Estimates from a network trained on simulations for real and hypothetical materials (not calculations)

| compound | method | electron barrier height [eV] |
|---|---|---|
| Ga (010)/Li2O (110) interface | ML-r²SCAN+rVV10 with HSE06 band edges | 3.26 |
| Co(0001) on BaO-ended BaSnO3(001) (cubic perovskite structure) | ML-r²SCAN+rVV10 with HSE06 band edges | -0.41 |
| Cu (111)/BaF2 (111) interface | ML-r²SCAN+rVV10 with HSE06 band edges | 3.59 |
| Pb(001) on Sr-ended SrHfO3(010) (orthorhombic perovskite structure) | ML-r²SCAN+rVV10 with HSE06 band edges | 2.82 |